Rough figures, taken from calculations and perturbed at random.

Approximate HSE06 hybrid DFT predicts the charge-state transition level (0/−3) referenced to the VBM for the (Nb_Zr + V_Zr) complex in m-zirconium(IV) oxide (remark: the host may rearrange around Nb_Zr–v_Zr(0)) to be about 2.05 eV.
The charge-state transition level (+1/0) referenced to the VBM for N on O's site next to Y on Hf's site in HfO2 (Pca21), according to approximate r2SCAN meta-GGA, is about 1.31 eV.
We consider a (10-15) grain boundary in Ru, second form, with its tight atom taken out, for which the approximate r²SCAN (VASP, on a learned potential's structure, cutoff ev: 450, mesh ang: 32, semicore: True) segregation energy normalized by the number of defects is -1.5 eV.
The band line-up shift (Si₀.₅Ge₀.₅ minus Si) that approximate r2SCAN meta-GGA assigns to an interstitial O atom at the Si₀.₅Ge₀.₅-on-Si(110) interface (sheet concentration of 1.19×10¹⁴ atoms/cm²) (remark: the alloy is an ordered stand-in) is 0.0 eV.
For a system consisting of chromium diffusing interstitially in silicon(IV) oxide (P3₂21, α-quartz, charge state 0, unpaired electrons: 4), the approximate r2SCAN meta-GGA migration energy along [0 0 1] is 1.25 eV.
In the case of antimony diffusing interstitially in hafnium(IV) silicate (I4₁/amd, zircon-type, charge state -1), the migration energy along [0 0 1] from approximate r2SCAN meta-GGA is 0.67 eV.
At the approximate HSE06 hybrid DFT level, the energy of segregation from the silicon interior to the interface for Be in place of Ge or Si at the interface of Si0.75Ge0.25 on Si(110) (1.19×10¹⁴ per cm²) (remark: the alloy is an ordered stand-in) is -0.30 eV.
The value we adopt for the approximate HSE06 with spin–orbit coupling ΔE_seg (bulk reference) of S substituting for Ge in an amorphous Ti₀.₅₀(Si,Ge)0.50 contact film on Si₀.₅Ge₀.₅ (sample 10, site 11, 6 Ti and 2 Si neighbors) is -2.7 eV.
For the interface of GaP on Si(001), the valence band step from Si to GaP at the approximate HSE06 hybrid DFT level of theory is about -1.0 eV.
